Estimates, from a fitted model

ML-estimated volume per atom [Å³]
Ba₃IrO₆Zn = 15.51
FeTe2S5 = 23.5
C₁₄H₁₀Cl₄FeSb₂S₇ = 15.89
ZrO6Cl6 = 20.8
O2TiN3 = 13.80
AlTe₃PO₁₀ = 13.67
Mg₄Ir₇P₆ = 14.44
KBi₁.₈Sb₀.₂ = 35.9
Sr₂MnO₃ = 15.06
La₂BiAgS₅ = 23.7
Rb₃AsH₁₄O₁₁ = 11.51
Ni₃O₄ = 9.61
K₂GdGe₄HO₁₁ = 14.68
RbGaMo₂O₈ = 17.06
Li2HgO2 = 12.66
MgSc₆Te₂ = 23.5
TlFe₄IO₉ = 13.45
Mg3PbNiO6 = 10.78
NaNdTiO₄ = 12.88
Rb₃Os₂O₆ = 15.83
Gd₂Zr₆Ni = 23.6
Ca₃La₂.₈₅Y₀.₁₅B₅O₁₅ = 11.96
Tm₂Te₄Ge = 30.6
TlVSe₂ = 22.9